Approximate values: calculated results with some random noise added.

For a system consisting of Ge migration by the interstitial mechanism in Si (Fd-3m, diamond-cubic, charge 0), the approximate r2SCAN ΔE_m for 3D migration is 0.50 eV.
In the approximate HSE06 description of Te at the Sb position adjacent to Be at the Ga position in GaSb, the association energy for neutral pair from neutral constituents (energy released on pairing) is about 1.13 eV.
Method: approximate HSE06; property: E(interstitial in In₀.₅Al₀.₅P bulk) − E(main interface site); structure: H as an interstitial at the interface of In0.5Al0.5P on In0.5Ga0.5P(001) (1.55×10¹⁴ per cm²); value: about 0.01 eV.
Within the approximate HSE06 (Ansatz, unrelaxed, k points: 2) approximation, the segregation energy ΔE_seg vs. bulk for a-Ti₀.₅₀Si₀.₅₀/Si interface model 16 with B_Si in plane 3 (site 2, 4 Si in the first shell) takes the value about -0.19 eV.
For a system consisting of a Mo (111) contact to HfS₂ monolayer (remark: this method failed a lab check: a barrier's change between two contacts, against spectra), the approximate r²SCAN+rVV10 with HSE06 band edges φ_Bp is about 1.26 eV.
If approximate HSE06 with spin–orbit coupling is used for a Cd₀.₄₃₇₅Mg₀.₅₆₂₅S₀.₁₂₅Se₀.₈₇₅/HgₓZn₁₋ₓSe (x = 0.375) heterostructure, strained to InP (001), the resulting conduction-band offset (Hg₀.₃₇₅Zn₀.₆₂₅Se minus Cd₀.₄₃₇₅Mg₀.₅₆₂₅S₀.₁₂₅Se₀.₈₇₅) is -0.6 eV.
The approximate r2SCAN result for the ΔE_m for 3D migration of vacancy-mediated Ti diffusion on the Au sublattice in Au is about 0.7 eV.
Entry for a rhombohedral Ca₂AsI (10-14)/tetragonal HgCdTe₂ (100) [zincblende (110)] heterostructure: approximate r²SCAN+rVV10 with HSE06 band edges conduction-band offset (Ca₂AsI minus HgCdTe₂) = 2.1 eV.
In the approximate r2SCAN description of the crystalline ZrN/a-HfO₂ interface, with 4.5 O/nm² at the interface (remark: a learned potential made the glass), the unrelaxed interfacial separation energy per unit area is 4.32 J/m².
At the approximate r2SCAN level, the upper bound for the barrier height of long-range 3-D migration for P interstitial migration in orthorhombic Si₂N₂O (Cmc2₁, q=-1) is about 3.07 eV.
In approximate r2SCAN, the barrier to migration along the (0 1 0) plane associated with vacancy-mediated La diffusion on the Hf sublattice in polar orthorhombic HfO₂ (Pca2₁, q=-5) (remark: The r2SCAN search in 96 sites also met a path whose top is at only about 2.7 eV) is 2.7 eV.
